Estimates, from a fitted model

Columns: ML-estimated volume per atom [Å^3]; ML-estimated melting temperature [K]; ML-estimated elastic modulus [GPa]
Ba3Ge(SbSe4)2: 30, 1179, 42.7
Pnma Ba2HfSe3F2: 25, 1564, 65
GaAg2Te2Pt4: 18.7, 1222, 85
P-62m YInFe: 21, 1355, 103
Sr2H2Se2O7: 14.0, 1006, 59
NaNd(WO4)2: 13.2, 1539, 97
Ca3Ti2I4: 33, 1166, 31.3
Cm Na4Ta6Ni7O24: 11.0, 1913, 189
La2Hg2Br: 29, 1249, 59
FeSiP2.99As0.01O11: 12.2, 1129, 108
Li3H4C6Se2S2: 15.0, 580, 15.9
Pnma Ca3Cu4AsS6O: 18.4, 1265, 77
Ba2YCu2.25Mg0.75O6.85: 13.6, 1681, 158
Ccc2 Dy8V7S22: 18.7, 1721, 112
Li2Ag8MnS2O12: 13.4, 991, 47.2
Yb2H4C6Se4Br5: 21, 660, 21.7
KTaSn5H: 25, 796, 56
Tl4Ag9O3: 19.0, 833, 37.3
Ca0.4Er0.6F2.1: 14.1, 1394, 94
GeN4C4O2: 17.7, 459, 17.3
EuCoAsO4F: 12.7, 1369, 114
MnEuGe2O7: 12.6, 1552, 127
NdGaSi2TeO10: 13.0, 1591, 139
Tl4Zn3Bi2As8S20: 24, 806, 37.3